Within ML-r²SCAN, Mg8B5N10I [Imma] (at 300 K) is found to have a percentage of the inverse lifetime of heat-carrying phonons due to four-phonon collisions of 10.5.
AgMg2GaSe4 [I-42m] (at 300 K) was studied in ML-r²SCAN+rVV10, where its percentage of the inverse lifetime of heat-carrying phonons due to four-phonon collisions equals 24.2.
Within ML-r²SCAN, NaZnGeO3(OH) [No. 19] (at 300 kelvin) is found to have a percentage of the inverse lifetime of heat-carrying phonons due to four-phonon collisions of 15.0.
Sm2WO6 [No. 15] (at 300 kelvin) was studied in ML-r²SCAN, where its percentage of the inverse lifetime of heat-carrying phonons due to four-phonon collisions equals 5.05.
Within ML-r²SCAN, Ga2MoO6 [No. 136] (at 300 kelvin) is found to have a percentage of the inverse lifetime of heat-carrying phonons due to four-phonon collisions of 11.4.
Na8Ta6O19 [No. 87] (at 300 kelvin) was studied in ML-r²SCAN, where its percentage of the inverse lifetime of heat-carrying phonons due to four-phonon collisions equals 14.1.
Within ML-r²SCAN, PtGaF6 [No. 2] (at 300 kelvin) is found to have a percentage of the inverse lifetime of heat-carrying phonons due to four-phonon collisions of 8.8.
NiAlF5 [No. 36] (at 300 kelvin) was studied in ML-r²SCAN+U, where its percentage of the inverse lifetime of heat-carrying phonons due to four-phonon collisions equals 9.5.
Ba5Ge2N6 [No. 15] (at 300 kelvin) was studied in ML-r²SCAN, where its percentage of the inverse lifetime of heat-carrying phonons due to four-phonon collisions equals 16.7.
Sr2LaOsO6 [No. 148] (at 300 kelvin) was studied in ML-r²SCAN+U, where its percentage of the inverse lifetime of heat-carrying phonons due to four-phonon collisions equals 19.5.
Within ML-r²SCAN, K3GaO3 [No. 12] (at 300 kelvin) is found to have a percentage of the inverse lifetime of heat-carrying phonons due to four-phonon collisions of 17.7.
LiGa(SeO3)2 [I-42d] (at 300 K) was studied in ML-r²SCAN, where its percentage of the inverse lifetime of heat-carrying phonons due to four-phonon collisions equals 10.3.
Within ML-r²SCAN, Li2Nb4O11 [Cmc21] (at 300 K) is found to have a percentage of the inverse lifetime of heat-carrying phonons due to four-phonon collisions of 12.8.
Within ML-r²SCAN, CsCdGaF6 [No. 74] (at 300 kelvin) is found to have a percentage of the inverse lifetime of heat-carrying phonons due to four-phonon collisions of 23.9.
Within ML-r²SCAN, AuGaS2 [No. 9] (at 300 kelvin) is found to have a percentage of the inverse lifetime of heat-carrying phonons due to four-phonon collisions of 15.8.
Within ML-r²SCAN, La3(ScO3)S3 [No. 2] (at 300 kelvin) is found to have a percentage of the inverse lifetime of heat-carrying phonons due to four-phonon collisions of 4.29.
Pt2SeS3 [P-3m1] (at 300 K) was studied in ML-r²SCAN+rVV10, where its percentage of the inverse lifetime of heat-carrying phonons due to four-phonon collisions equals 4.91.
Within ML-r²SCAN+rVV10, I2S3 [Pnma] (at 300 K) is found to have a percentage of the inverse lifetime of heat-carrying phonons due to four-phonon collisions of 12.5.
Within ML-r²SCAN+rVV10, Ca2As3I [No. 15] (at 300 kelvin) is found to have a percentage of the inverse lifetime of heat-carrying phonons due to four-phonon collisions of 9.6.
Sr2Ge3O8 [No. 12] (at 300 kelvin) was studied in ML-r²SCAN, where its percentage of the inverse lifetime of heat-carrying phonons due to four-phonon collisions equals 4.64.
Sr2SnO2Se2 [I4/mmm] (at 300 K) was studied in ML-r²SCAN, where its percentage of the inverse lifetime of heat-carrying phonons due to four-phonon collisions equals 9.0.
MgZn2Se3 [No. 9] (at 300 kelvin) was studied in ML-r²SCAN+rVV10, where its percentage of the inverse lifetime of heat-carrying phonons due to four-phonon collisions equals 13.8.
Within ML-r²SCAN, Na3Ca3GaP4 [No. 186] (at 300 kelvin) is found to have a percentage of the inverse lifetime of heat-carrying phonons due to four-phonon collisions of 8.7.
Within ML-r²SCAN, Bi2CaGeO6 [Pbcn] (at 300 K) is found to have a percentage of the inverse lifetime of heat-carrying phonons due to four-phonon collisions of 19.2.
Within ML-r²SCAN, LiDyBe6SiGeO12 [No. 2] (at 300 kelvin) is found to have a percentage of the inverse lifetime of heat-carrying phonons due to four-phonon collisions of 6.0.
Ni2SeSO6 [P42nm] (at 300 K) was studied in ML-r²SCAN, where its percentage of the inverse lifetime of heat-carrying phonons due to four-phonon collisions equals 12.7.
Ag2Nb4O11 [No. 9] (at 300 kelvin) was studied in ML-r²SCAN, where its percentage of the inverse lifetime of heat-carrying phonons due to four-phonon collisions equals 16.8.
Within ML-r²SCAN, Ca2NiGaO6 [P21/c] (at 300 K) is found to have a percentage of the inverse lifetime of heat-carrying phonons due to four-phonon collisions of 5.9.
Sr5SnS6 [No. 12] (at 300 kelvin) was studied in ML-r²SCAN+rVV10, where its percentage of the inverse lifetime of heat-carrying phonons due to four-phonon collisions equals 17.7.
Within ML-r²SCAN+U, CrP2Te7 [No. 43] (at 300 kelvin) is found to have a percentage of the inverse lifetime of heat-carrying phonons due to four-phonon collisions of 13.8.
Within ML-r²SCAN+rVV10, InSiSe3 [P-31m] (at 300 K) is found to have a percentage of the inverse lifetime of heat-carrying phonons due to four-phonon collisions of 5.57.
Ba3InP3 [No. 64] (at 300 kelvin) was studied in ML-r²SCAN+rVV10, where its percentage of the inverse lifetime of heat-carrying phonons due to four-phonon collisions equals 7.1.